Calculated results with some random noise added

approximate r2SCAN gives mobile interstitial Zn with charge +2 in BAs (F-43m) (zinc-blende) a hopping barrier for long-range diffusion (in all three dimensions) of 1.25 eV. approximate r2SCAN gives interstitial F with charge -1 in Si2N2O (Cmc21) (orthorhombic) a migration barrier (along [0 0 1]) of 1.21 eV.